Learned estimates of DFT results for known or invented materials:

When Ti3CRhS (P-3m1) is calculated with ML-r2SCAN meta-GGA, the imaginary part of the dielectric constant due to interband transitions at 3 eV is 14.3.
We ran ML-r2SCAN meta-GGA on Zr5Ta2Pt (Fmm2) and found that its imaginary part of the dielectric constant due to interband transitions at 3 eV is 14.8.
When Sr4In2P (I41/amd) is calculated with ML-r2SCAN meta-GGA, the imaginary part of the dielectric constant due to interband transitions at 3 eV is 8.5.
We ran ML-r2SCAN meta-GGA on LaAg6Mg6 (Immm) and found that its imaginary part of the dielectric constant due to interband transitions at 3 eV is 6.11.
When F3MnAl2 (P4mm) is calculated with ML-r2SCAN meta-GGA, the imaginary part of the dielectric constant due to interband transitions at 3 eV is 4.01.
We ran ML-r2SCAN meta-GGA on Y3PtAu2Al3 (Pm) and found that its imaginary part of the dielectric constant due to interband transitions at 3 eV is 11.6.
We ran ML-r2SCAN meta-GGA on TaRu2As (Pnma) and found that its imaginary part of the dielectric constant due to interband transitions at 3 eV is 26.2.
When LaPd2 (Cmcm) is calculated with ML-r2SCAN meta-GGA, the imaginary part of the dielectric constant due to interband transitions at 3 eV is 15.1.
We ran ML-r2SCAN meta-GGA on Co3GaO (Pm-3m) and found that its imaginary part of the dielectric constant due to interband transitions at 3 eV is 10.9.
When Sr2Pd4Ge3Si (P-4m2) is calculated with ML-r2SCAN meta-GGA, the imaginary part of the dielectric constant due to interband transitions at 3 eV is 4.29.
When Y2PdTe (Cmcm) is calculated with ML-r2SCAN+rVV10, the imaginary part of the dielectric constant due to interband transitions at 3 eV is 7.71.
We ran ML-r2SCAN meta-GGA on PdZrCdRh (P4mm) and found that its imaginary part of the dielectric constant due to interband transitions at 3 eV is 14.1.
When Ca4Y12Mo3Pt (Cmce) is calculated with ML-r2SCAN+rVV10, the imaginary part of the dielectric constant due to interband transitions at 3 eV is 8.9.
When NaTi4Te8 (R-3m) is calculated with ML-r2SCAN meta-GGA, the imaginary part of the dielectric constant due to interband transitions at 3 eV is 7.46.
When TiGdTe (P3m1) is calculated with ML-r2SCAN meta-GGA, the imaginary part of the dielectric constant due to interband transitions at 3 eV is 10.2.
When AuGeTe (C2/m) is calculated with ML-r2SCAN+rVV10, the imaginary part of the dielectric constant due to interband transitions at 3 eV is 14.4.
When K2IrZn (P1) is calculated with ML-r2SCAN meta-GGA, the imaginary part of the dielectric constant due to interband transitions at 3 eV is 6.12.
When Ba3Ga2Ge3 (Cmcm) is calculated with ML-r2SCAN meta-GGA, the imaginary part of the dielectric constant due to interband transitions at 3 eV is 16.6.
When Mg2Rh3As (R-3m) is calculated with ML-r2SCAN meta-GGA, the imaginary part of the dielectric constant due to interband transitions at 3 eV is 10.2.
We ran ML-r2SCAN meta-GGA on Hf3MoC2Se2 (P3m1) and found that its imaginary part of the dielectric constant due to interband transitions at 3 eV is 9.4.
When MgFeRu2Sn (P4/mmm) is calculated with ML-r2SCAN meta-GGA, the imaginary part of the dielectric constant due to interband transitions at 3 eV is 15.3.
We ran ML-r2SCAN meta-GGA on ErNi2Ru3 (P6/mmm) and found that its imaginary part of the dielectric constant due to interband transitions at 3 eV is 16.9.
When Ca2AlP2 (P4/mbm) is calculated with ML-r2SCAN+rVV10, the imaginary part of the dielectric constant due to interband transitions at 3 eV is 11.7.
When Y4Pd2In5 (P2/m) is calculated with ML-r2SCAN meta-GGA, the imaginary part of the dielectric constant due to interband transitions at 3 eV is 11.4.